Au (111) in contact with β-NaFeO2-type MgSiN2 (100); ML-r2SCAN+rVV10 with HSE06 band edges; n-type Schottky barrier height: 3.7 eV
Pb (111) in contact with orthorhombic perovskite-type LaScO3 (100); ML-r2SCAN+rVV10 with HSE06 band edges; n-type Schottky barrier height: 2.4 eV
Ni(111) on LaInO3(100) (orthorhombic perovskite structure); ML-r2SCAN+rVV10 with HSE06 band edges; n-type Schottky barrier height: 1.6 eV
Ru(0001) on NaTaO3(120) (orthorhombic perovskite structure); ML-r2SCAN+rVV10 with HSE06 band edges; n-type Schottky barrier height: 0.5 eV